Estimates, from a fitted model

compound | ML-estimated highest optical mode frequency [cm-1]
CaBa2O6S (Fm-3m): 919
H6Pt4C4: 2938
Cr0.49Re0.51O2: 774
Er0.85Tm0.15Ni0.96Sb (F-43m): 204
LiCuAs: 329
FeSbBr6: 252
Rb2Li2GeO4 (P-1): 806
Tb8Hf6PbN2O23: 815